1L-PtTe2/Re(0001) interface by ML-r2SCAN+rVV10 with HSE06 band edges (remark: this method failed a lab check) -> Schottky barrier Φn 0.9 eV
1L-Bi2Se3/Ag(110) interface by ML-r2SCAN+rVV10 with HSE06 band edges (remark: this method failed a lab check) -> Schottky barrier Φn -0.9 eV